Machine-learning estimates for materials that may not exist (not calculations).

ML-r2SCAN run on NbNi4Cu intermetallic [F-43m] finished: plasma frequency = 2.99 eV
ML-r2SCAN run on Hf2Cu3Ag6Ge4Te14 [R3m] finished: predicted band gap = 0.00 eV
ML-r²SCAN+rVV10 with HSE06 band edges run on low-temperature CrI3 (0001)/cubic BaSnO3 (110), fit 2 finished: valence offset (film less substrate) = 1.45 eV
ML-r2SCAN run on La4Pt3Pd intermetallic [Pmm2] finished: shear modulus = 21.6 GPa
ML-r²SCAN with HSE06's shift run on Si26.2B8.1Ca2.6O54.9N8.2 glass (remark: a learned potential made the glass; this method failed a lab check) finished: predicted Tauc gap = 6.12 eV
ML-r2SCAN run on BiV3O9 (bismuth vanadium oxide) [P21/m], (0 1 0) surface plane, from the bulk band edges finished: ionization energy = 8.02 eV
ML-HSE06 run on Na3AsS4 [I-43m] finished: electronic permittivity = 4.07
ML-r2SCAN run on LaCoSi2 [Cmcm], (110) surface finished: surface energy = 1.33 J/m²
ML-r2SCAN run on Au5BO4 [P-1], (10-1) surface finished: surface energy = 0.40 J/m²
ML-PBEsol + SOC run on ZrInAl2 intermetallic [I4/mmm] finished: phonon-limited resistivity at 300 K = 14.4 μΩ cm
ML-r²SCAN+rVV10 run on amorphous Zn74B19Al7 oxide (remark: a learned potential made the glass) finished: formation energy = -1.90 eV/atom
ML-r²SCAN+rVV10 run on Sb2MnTe4 [R-3m] finished: mean linear thermal expansion at 300 K = 15.9 ppm/K